Rough figures, taken from calculations and perturbed at random

The O_N substitutional defect in the first coordination shell of the O-on-N substitution in bulk hexagonal BN was studied in approximate HSE06, where its ε(+2/+1) measured down from the conduction band edge equals 3.01 eV.
N substituting for Si paired with interstitial Ni in diamond cubic Si was studied in approximate HSE06 (remark: the host may rearrange around N_Si–Ni_i(0); the host may rearrange around N_Si–Ni_i(-1)), where its 0/-1 thermodynamic level (from VBM) equals 0.43 eV.
Within approximate r2SCAN, Ni(i)^+2 in LaAlO3 (R-3c) (rhombohedral) (remark: At the highest saddle the closed shell isn't the lowest electronic state; If the spin changes on the way, to 2 unpaired electrons, the barrier in r2SCAN could be as low as 2.36 eV; If the spin changes on the way, to 2 unpaired electrons, the barrier in HSE06 could be as low as 2.08 eV) is found to have an energy barrier for diffusion (excluding formation) (along [1 2 -1]) of 3.12 eV.
A single Zn atom replacing Al directly beside Si occupying one Al site in α-Al2O3 (R-3c) was studied in approximate HSE06, where its binding energy of the +2 complex equals -0.4 eV.
Within approximate HSE06, the Nb_Hf substitutional defect next to the H interstitial in monoclinic HfO2 is found to have a defect-pair binding energy for Nb_Hf(+1) + H_i(+1) → Nb_Hf–H_i(+2) of -0.54 eV.
Ca on Ga's site next to Zn on Ga's site in wurtzite GaN (P63mc) was studied in approximate HSE06 (remark: the host may rearrange around Ca_Ga–Zn_Ga(+1)), where its location of ε(+1/-1) above the valence band edge equals 0.53 eV.
A complex of a Si_Hf substitution and a vacant zirconium site in HfZrO4 (Pc) (an ordered alloy) was studied in approximate HSE06 (remark: Si_Hf–v_Zr(0) can rearrange into a lower defect; the host may rearrange around Si_Hf–v_Zr(0); the host may rearrange around Si_Hf–v_Zr(-1); Si_Hf–v_Zr can rearrange into a lower defect), where its E(0/-1) − E_VBM equals 1.27 eV.
The As_Si-V_O complex in α-quartz SiO2 (P3221) was studied in approximate HSE06, where its reaction energy gain for As_Si(0) + v_O(0) → As_Si–v_O(0) equals 2.09 eV.